Learned estimates of DFT results for materials that may not exist:

Within ML-DFT (r2SCAN), Mg solute in Ag at 800 K is found to have a free energy change per solute atom on segregation from the bulk to grain boundaries of -0.13 eV.

Within ML-r²SCAN+rVV10 with HSE06 band edges, HoRh (110) (Pm$\bar{3}$m) deposited on Tb$_{2}$O$_{2}$Te (101) (I4/mmm) (remark: this method failed a lab check; 4f levels left out) is found to have a Φ$_{Bn}$ of 0.33 eV.

PbZrO3/KNbO3 on Ba0.5Pb0.5TiO3(001) was studied in an ML model of a dielectric-dependent hybrid + spin-orbit coupling (remark: this method failed a lab check), where its valence band step from KNbO$_{3}$ to PbZrO$_{3}$ equals 0.84 eV.

Within ML-r²SCAN on a learned potential's paths, migration of the strontium interstitial in C3 Co1 Ga3 Sr3 (space group P6$_{3}$/m, No. 176) (ion charge: 2, path: the easiest) is found to have a migration barrier of 0.66 eV.

Within an ML model of the study of adsorption in HSE06 (starting from r²SCAN's structures), the (100) surface of IrGa (space group Pnma) is found to have an E$_{ads}$ of OH (HSE06) of 0.10 eV.

Within ML-r²SCAN+rVV10, non-crystalline Ti$_{18}$Ge$_{12.2}$Al$_{3.7}$O$_{66}$ (remark: a learned potential made the glass) is found to have an elastic modulus (E) of 93 GPa.

non-crystalline Al$_{19.8}$Si$_{18.1}$Sc$_{2.4}$O$_{40}$N$_{19.7}$ was studied in ML-DFT (r2SCAN) (remark: a learned potential made the glass), where its predicted band gap (tail states included) equals 3.19 eV.

Within ML-r²SCAN+rVV10, Cs3BaSr2Cl9 (space group P-3m1) is found to have a ΔE$_{f}$ of -2.66 eV per atom.

non-crystalline Hf$_{22.2}$P$_{9.5}$O$_{68.3}$ was studied in ML-r²SCAN+rVV10 (remark: a learned potential made the glass), where its formation energy relative to the pure elements equals -3.33 eV per atom.

The (011) surface of FeCrMoO6 (space group P21/c) (from the bulk band edges) was studied in ML-r²SCAN+U, where its ionization potential equals 7.20 eV.

Within ML-hybrid DFT (HSE06), Li2MgGeSe4 (space group I-42m) is found to have a predicted band gap of 2.71 eV.

Au3 O4 Sb1 (space group I$\bar{4}$2m, No. 121) was studied in ML-DFT (r2SCAN), where its predicted band gap equals 0.00 eV.

Fm-3m Pt(100) on F-43m CdS(100) was studied in ML-r²SCAN+rVV10 (remark: this method failed a lab check), where its interface separation energy equals 2.78 J/m2.

Within ML-hybrid DFT (HSE06), a (001)-oriented surface of Ca2 F1 O3 Sc1 (space group P4/nmm, No. 129) (from the bulk band edges) is found to have an ionization potential of 5.81 eV.

Hf8BMoC4N4 (space group I4/mmm) was studied in ML-r²SCAN+rVV10, where its bulk modulus K equals 272 GPa.

strontium calcium cerium arsenide (SrCaCe$_{2}$As$_{4}$) (space group P2/m, No. 10) was studied in ML-r²SCAN+rVV10, where its effective mass of holes equals 1.18 mₑ.